Note: every value here is a machine-learned estimate of the named method's result; none was calculated or measured. Some random noise has been added.

The film-substrate work of separation (including relaxation, with the impurity remaining on the surface where it is more stable) for a layer of Ir(001) on a substrate of YVO4(100) (zircon structure) with 0.75 ML of Cl sandwiched between them (remark: not checked against measurements), according to surrogate r2SCAN, is 0.0 J/m2.
Based on surrogate HSE06, the defect-pair binding energy for Ta at a site normally held by Si immediately neighbouring an interstitial B atom in SiGe, ordered as zinc blende (the real alloy is random) (remark: all defects neutral) is estimated at 1.9 eV.
For an interstitial Ni atom at the interface of amorphous Al2O3 on Si(001) (remark: an idealized interface; a learned potential made the glass), we find the surrogate r2SCAN bulk-to-interface transfer energy (dopant energy at the best interface site minus that in the semiconductor) to be 0.05 eV.
Surrogate HSE06 | the first-neighbour pair formed by a single Al interstitial and an interstitial Pt atom in silicon (remark: all defects neutral) | binding energy | about 1.25 eV
The surrogate r2SCAN segregation energy per atom (most stable interface position minus a position inside the semiconductor) for C substituting for Ge in the interfacial region of Ni3Si/Ge(110) (remark: an idealized interface) is -0.7 eV.
We consider interstitial Fe in the interfacial region of amorphous Ta0.9Nb0.1O2.5/Si(001) (remark: an idealized interface; a learned potential made the glass), for which the surrogate r2SCAN solute segregation energy (energy with the dopant at its preferred interface site less that with it in the semiconductor) is -0.09 eV.
As for SiGe, ordered as zinc blende (the real alloy is random) containing substitutional Cd on the Ge site and Ca on the Ge sublattice as nearest neighbours, the neutral-pair binding energy (positive when the pair is more stable than its separate neutral parts) with surrogate HSE06 comes out at 1.10 eV.
System: the Pd3B (relaxed from COD 1511295)/Si(001) heterointerface hosting one H atom in an interstitial position (remark: an idealized interface); functional: surrogate r2SCAN; segregation energy: -0.84 eV.
Note on an extra Zr atom between lattice sites at the interface that Si(001) forms with Hf4CuSi4 (remark: an idealized interface): energy of segregation (dopant at the optimal interface site minus dopant in the semiconductor) with surrogate r2SCAN is -2.8 eV.
Q: What is the surrogate r2SCAN dopant segregation energy for Mg occupying one Si site at the interface of Si(111) with an overlayer of TaNi2 (remark: an idealized interface)? A: about -3.7 eV.
We report the surrogate r2SCAN best-site segregation energy (interface minus semiconductor interior) for a substitutional N atom in the interfacial region of Rh/Si(001) (remark: an idealized interface) as -2.65 eV.
Applied to a single Zn interstitial at the interface between amorphous Zr0.8Sc0.2O1.9 and Ge(001) (remark: an idealized interface; a learned potential made the glass), surrogate r2SCAN gives the segregation energy (dopant energy at the best interface site minus that inside the semiconductor) as -1.6 eV.
